Machine-learning estimates, not calculations

compound; theory; remark; work of separation W_sep [J/m^2]
YGe(010) (Cmcm) on carbon(0001) (P63/mmc); estimated r²SCAN+rVV10; -; 0.75
P63/mmc Ti2GaN(10-10) on Fm-3m LaMg3(110); estimated r²SCAN+rVV10; -; 1.74
Ti4O5(001) (I4/m) on molybdenum(100) (Im-3m); estimated r²SCAN+rVV10; -; 3.42
Fm-3m YH2(110) on Cmcm TiSi2(021); estimated r²SCAN+rVV10; -; 2
Pnma TiB(210) on Pmn21 Te2SO7(010); estimated r²SCAN+rVV10; this method failed a lab check: work of separation; 0.91
NiAl(110) on Y2O3(110) (bixbyite structure); estimated r²SCAN+rVV10; this method failed a lab check: a work of adhesion's change between two substrates; 1.29
OsAs2(010) (Pnnm) on BaPdS2(110) (Cmcm); estimated r²SCAN+rVV10; -; 0.95
CaPtO3(110) (Cmcm) on hafnium oxide (001) (P42/nmc); estimated r²SCAN+rVV10; -; 2.18
Fm-3m Rb2TeCl6(100) on P4/nmm WO3(001); estimated r²SCAN+rVV10; -; 0.17
silver oxide (110) (Pn-3m) on MgSe2(110) (Pa-3); estimated r²SCAN+rVV10; -; 1.68
P63/mmc Ti2GaN(0001) on Fm-3m KCl(110); estimated r²SCAN+rVV10; this method failed a lab check: work of separation; 0.56
F-43m NdPdBi(110) on R-3m BaSiF6(10-10); estimated r²SCAN+rVV10; -; 0.62
iridium monosilicide (101) (Pnma) on silica(101) (P41212); estimated r²SCAN+rVV10; this method failed a lab check: work of separation; 2.41
LaCd(111) (Pm-3m) on magnesium fluoride (101) (P42/mnm); estimated r²SCAN+rVV10; this method failed a lab check: work of separation; 0.85
Cu3Au(111)/tin monoxide (001); estimated r²SCAN+rVV10; this method failed a lab check: a work of adhesion's change between two substrates; 1.21
ZrIr3(100) (Pm-3m) on holmium monotelluride (100) (Fm-3m); estimated r²SCAN+rVV10; -; 2.99
tungsten(110) (Im-3m) on Hf5Si3(0001) (P63/mcm); estimated r²SCAN+rVV10; -; 4.66
Cu6Sn5(110) (C2/c) on silver subfluoride (01-11) (P-3m1); estimated r²SCAN+rVV10; -; 1.47
Gd2BiO2(001) (I4/mmm) on YbIn(110) (Pm-3m); estimated r²SCAN+rVV10; -; 1.65
TiIr3(100) (Pm-3m) on indium phosphate (001) (Cmcm); estimated r²SCAN+rVV10; this method failed a lab check: work of separation; 2.47
aluminum(111)/TiAl-terminated Ti3AlN(001); estimated r²SCAN+rVV10; this method has passed no lab check, and failed one on pairs that react; 2.43
6H silicon carbide (0001)B on NaRhO2(0001) (R-3m); estimated r²SCAN+rVV10; -; 2.21
tantalum ditelluride (20-1) (C2/m) on copper dialuminide (211) (I4/mcm); estimated r²SCAN+rVV10; -; 0.84
I4/mmm Sr2ZnN2(110) on P-6m2 InSe(0001); estimated r²SCAN+rVV10; -; 0.37